## amorphous Y-Hf-O-N (cation ratio Y:Hf = 88:12, N/(N+O) = 0.21)
ML-r2SCAN with HSE06's shift results
remark: a learned potential made the glass; this method failed a lab check
estimated Tauc gap energy E_T: 3.55 eV

## amorphous Ti0.46Mg0.34K0.11Zn0.09Ox
ML-r2SCAN with HSE06's shift results
remark: a learned potential made the glass; this method failed a lab check
estimated Tauc gap energy E_T: 4.41 eV

## amorphous Sc-W-O-N (cation ratio Sc:W = 73:27, N/(N+O) = 0.24)
ML-r2SCAN with HSE06's shift results
remark: a learned potential made the glass; this method failed a lab check
estimated Tauc gap energy E_T: 3.56 eV

## amorphous Ge–Si–As–Te (17 at.% Ge, 15 at.% Si, 13 at.% As and 55 at.% Te)
ML-r2SCAN with HSE06's shift results
remark: a learned potential made the glass; this method failed a lab check
estimated Tauc gap energy E_T: 0.75 eV

## amorphous Y0.52Si0.48Ox
ML-r2SCAN with HSE06's shift results
remark: a learned potential made the glass; this method failed a lab check
estimated Tauc gap energy E_T: 6.23 eV

## amorphous Hf-La-O-N (cation ratio Hf:La = 54:46, N/(N+O) = 0.92)
ML-r2SCAN with HSE06's shift results
remark: a learned potential made the glass; this method failed a lab check
estimated Tauc gap energy E_T: 2.75 eV

## amorphous Nb13S78Te9
ML-r2SCAN with HSE06's shift results
remark: a learned potential made the glass; this method failed a lab check
estimated Tauc gap energy E_T: 1.38 eV

## amorphous Ti55Al45 oxide
ML-r2SCAN with HSE06's shift results
remark: a learned potential made the glass; this method failed a lab check
estimated Tauc gap energy E_T: 4.16 eV

## amorphous Ti0.67B0.25Al0.08Ox
ML-r2SCAN with HSE06's shift results
remark: a learned potential made the glass; this method failed a lab check
estimated Tauc gap energy E_T: 4.09 eV

## amorphous Nb56Fe33Zr11 oxide
ML-r2SCAN with HSE06's shift results
remark: a learned potential made the glass; this method failed a lab check
estimated Tauc gap energy E_T: 4.06 eV

## amorphous hafnium zirconium titanium germanium oxide (Zr/(Hf+Zr+Ti+Ge) = 0.2, Ti/(Hf+Zr+Ti+Ge) = 0.2, Ge/(Hf+Zr+Ti+Ge) = 0.17)
ML-r2SCAN with HSE06's shift results
remark: a learned potential made the glass; this method failed a lab check
estimated Tauc gap energy E_T: 4.44 eV

## amorphous In-Si-O-N (cation ratio In:Si = 79:21, N/(N+O) = 0.37)
ML-r2SCAN with HSE06's shift results
remark: a learned potential made the glass; this method failed a lab check
estimated Tauc gap energy E_T: 2.15 eV

## amorphous In0.67Sn0.15W0.12Ga0.06Ox
ML-r2SCAN with HSE06's shift results
remark: a learned potential made the glass; this method failed a lab check
estimated Tauc gap energy E_T: 2.92 eV

## amorphous LaHfYOx (La:Hf:Y = 76:13:11)
ML-r2SCAN with HSE06's shift results
remark: a learned potential made the glass; this method failed a lab check
estimated Tauc gap energy E_T: 5.05 eV

## amorphous Ba0.7Si0.2Al0.1Ox
ML-r2SCAN with HSE06's shift results
remark: a learned potential made the glass; this method failed a lab check
estimated Tauc gap energy E_T: 4.59 eV

## amorphous Si-Al-O-N (cation ratio Si:Al = 68:32, N/(N+O) = 0.08)
ML-r2SCAN with HSE06's shift results
remark: a learned potential made the glass; this method failed a lab check
estimated Tauc gap energy E_T: 6.23 eV

## amorphous W–Te–Se (30 at.% W, 37 at.% Te and 33 at.% Se)
ML-r2SCAN with HSE06's shift results
remark: a learned potential made the glass; this method failed a lab check
estimated Tauc gap energy E_T: 1.43 eV

## amorphous Al69La13B12Si6 oxide
ML-r2SCAN with HSE06's shift results
remark: a learned potential made the glass; this method failed a lab check
estimated Tauc gap energy E_T: 6.46 eV

## amorphous In11Sn59S30
ML-r2SCAN with HSE06's shift results
remark: a learned potential made the glass; this method failed a lab check
estimated Tauc gap energy E_T: 0.27 eV

## amorphous Nb0.37Ge0.33Al0.15Si0.15Ox
ML-r2SCAN with HSE06's shift results
remark: a learned potential made the glass; this method failed a lab check
estimated Tauc gap energy E_T: 4.64 eV

## amorphous Al0.53Ge0.28Si0.14B0.05Ox
ML-r2SCAN with HSE06's shift results
remark: a learned potential made the glass; this method failed a lab check
estimated Tauc gap energy E_T: 4.93 eV

## amorphous TiAlSiOx (Ti:Al:Si = 80:15:5)
ML-r2SCAN with HSE06's shift results
remark: a learned potential made the glass; this method failed a lab check
estimated Tauc gap energy E_T: 4.07 eV

## amorphous tin silicon zirconium oxide (Si/(Sn+Si+Zr) = 0.13, Zr/(Sn+Si+Zr) = 0.06)
ML-r2SCAN with HSE06's shift results
remark: a learned potential made the glass; this method failed a lab check
estimated Tauc gap energy E_T: 2.68 eV

## amorphous Ta0.65Al0.26Zr0.09Ox
ML-r2SCAN with HSE06's shift results
remark: a learned potential made the glass; this method failed a lab check
estimated Tauc gap energy E_T: 4.80 eV